Machine-learning estimates, not calculations

germanium, Cr_Ge-Ge_i complex by ML-estimated HSE06 → binding energy of the neutral pair 1.05 eV
monoclinic hafnium oxide [No. 14], complex formed by vanadium in an interstitial position and Na in an interstitial position by ML-predicted HSE06 → binding energy of the complex (Fermi level in the middle of the gap, energy cost of separating the pair) -0.31 eV
diamond (C), F at an interstitial site as a nearest neighbour of a single Be atom replacing C by estimated HSE06 → complex binding energy, Be_C(0) + F_i(-1) → Be_C–F_i(-1) 2.65 eV
bixbyite In2O3, nearest-neighbour configuration of As substituting for In and one W atom in place of a host In atom by ML-predicted HSE06 → neutral binding energy 0.66 eV